Machine-learned estimates follow: all values approximate what the named method would give, and none is a calculation or measurement. Some random noise has been added.

For TiPt3 on Ge(001) with S at a site normally held by Ge at the interface (remark: an idealized interface), the minimum segregation energy (interface minus semiconductor interior, at the most favourable site) expected from surrogate r2SCAN is about -1.4 eV.
The surrogate r2SCAN+rVV10 prediction for the work of separation of a film of La(111) on PdSi(011) (MnP structure) with an amount of Mg equivalent to 0.40 ML at the interface (remark: this method has passed no lab check, and failed one on pairs that react) is 2.9 J/m2.
The interfacial segregation energy (energy at the preferred interface site, taking the semiconductor interior as zero) obtained with surrogate r2SCAN for the Ru_i defect at the junction of amorphous TaYO4 and Si(001) (remark: an idealized interface; a learned potential made the glass) is -1.0 eV.
The short answer is that the surrogate r2SCAN segregation energy (energy change on moving the dopant from inside the semiconductor to its most stable interface site) for one O atom in an interstitial position in the interfacial region of PtGe2/Si(001) (remark: an idealized interface) is -1.10 eV.
Q: What is the surrogate r2SCAN+rVV10 interfacial work of separation for an overlayer of W(110) on CaO(110) (rock salt structure) with Ti at a coverage of 0.22 ML at the buried interface (remark: this method failed a lab check: a work of adhesion's change between two substrates)? A: 2.8 J/m2.
The minimum segregation energy (interface minus semiconductor interior, at the most favourable site) for the Al-on-Ge substitution placed at the TaSi2 (CrSi2 type)-on-Ge(110) interface (remark: an idealized interface), according to surrogate r2SCAN, is -0.5 eV.
Surrogate r2SCAN+rVV10 relaxed separation work for the Pd(111)/Pt-ended delafossite-type PtCoO2(0001) stack with F impurities at 8.3e14 cm⁻² between the layers (remark: this method has passed no lab check, and failed one on pairs that react): 1.9 J/m2.
Entry for the Pt_i defect where BaGe6 meets Si(110) (remark: an idealized interface): surrogate r2SCAN segregation energy (dopant energy at the best interface site minus that inside the semiconductor) = -1.75 eV.
For the O monovacancy next to a single C interstitial in TiO2 (P42/mnm), surrogate HSE06 gives the neutral complex binding energy as about 1.8 eV.
